Estimates, from a fitted model

# ML-estimated characteristic Debye temperature [K]; ML-estimated thermal conductivity [W/(cm K)]; ML-estimated formation enthalpy [eV/atom]; ML-estimated Young modulus [GPa]
LaAl₀.₁₂Ni₄.₈₈: 367 0.324 -0.27 162
LaMn3Ru4O12: 473 0.0342 -1.8 184
Lu₀.₈₁Mn₂.₁₉: 308 0.056 -0.16 144
ErNi₀.₈₆₄Pd₀.₀₉₆Sb: 313 0.0288 -1.0 141
LaNiN₂: 407 0.068 -0.9 182
Te5Sb2Al: 164 0.0071 -0.28 36.7
CaRu₂: 287 0.176 -0.05 127
W0.62Mo0.38C: 691 0.96 -0.23 630
SbTe3: 151 0.062 -0.08 38.3
Ni₀.₀₈Ir₀.₉₂ (Fm3̄m, no. 225): 385 0.74 0.02 475
YFe₃C: 424 0.082 -0.24 196
LuLaCuTe₃: 194 0.0090 -1.3 62
Rh₈As₅B₄: 343 0.101 -0.42 196
Pr(Sb₃Ir)₄: 247 0.0307 -0.46 137
In₂Pb: 104 0.215 -0.02 24.0
Zn₄Te₃: 214 0.0213 -0.47 56
Ti₂BSe (P6₃/mmc, no. 194): 523 0.244 -1.1 231
Mg3Al3Si8 (F-43m): 451 0.114 -0.03 96
Tm₂FeCo₂Ge₃: 335 0.066 -0.62 160
Sr2CuW0.08Te0.92O6: 391 0.0269 -2.2 140
FeSn₄: 252 0.134 -0.02 101
SrTe₄: 164 0.069 -0.75 41.4
V₀.₄₂Mo₀.₅₈: 421 0.91 -0.11 229
Hg₂Pt₃ (P6₃/mmc, no. 194): 205 0.256 -0.09 131